# Estimates from a network trained on simulations for possibly hypothetical materials (not simulated directly)

compound, symmetry, case, theory, remark, result
Au6Cd8Zn, R-3, (10-10) face, ML-r2SCAN meta-GGA, -, vacuum work function 4.25 eV
Be4Ge5As6Po, P-4m2, temperature: 300, ML-r2SCAN+rVV10, -, direction-averaged phonon thermal conductivity of the isotopically pure crystal at room temperature from the Boltzmann transport equation with r2SCAN 38 W/(m K)
bilayer TiNbTe4, -, -, ML-r2SCAN+rVV10, this method failed a lab check, work of separation 0.371 J/m^2
"OsB2 on Si(001), with segregated Be", -, -, ML-r2SCAN with HSE06 band edges, this method failed a lab check, Schottky barrier Φn 0.55 eV
SrHfO3/Sr0.5Pb0.5ZrO3 interface on Sr0.5Pb0.5ZrO3(001), -, -, an ML model of a dielectric-dependent hybrid+SOC, this method failed a lab check, Ev(first layer) - Ev(second layer) -1.26 eV
CdAlSbTe, R3m, -, ML-r2SCAN+rVV10, -, valence-band hole effective mass 0.43 m_0
NiAl(110)/AlF3(10−10) interface, -, -, ML-r2SCAN+rVV10, this method failed a lab check, work of separation 0.24 J/m^2
AgScSe2, P-3m1, F on Se's site, ML-HSE06 hybrid DFT, further charges may be stable, charge-state transition level (0/+) referenced to the VBM 1.45 eV
Ba8Bi4O3, I4/mmm, -, ML-r2SCAN+rVV10, -, formation energy per atom -1.82 eV atom⁻¹
Gd3SbTe3, R3c, (11-20) surface, ML-r2SCAN meta-GGA, -, surface energy γ 0.70 J/m^2
BaCaTa2O7, Immm, -, ML-r2SCAN meta-GGA, -, bulk elastic modulus 137 GPa
ZrAs2O5, P-1, -, ML-r2SCAN meta-GGA, -, ε(0) 11.1
IrSi/AlGaN2(0001) interface, -, -, ML-r2SCAN meta-GGA, -, interfacial energy 1.52 J/m^2
Ni2In/GaAs(001) interface, -, -, ML-r2SCAN meta-GGA, -, interfacial energy 0.40 J/m^2
Ga3SbTe6, P-31c, (0001) face, ML-r2SCAN+rVV10, -, surface energy γ 0.12 J/m^2
CsRhGeSe2S2, R3, -, ML-r2SCAN and r2SCAN+rVV10, -, ε(0) 9.7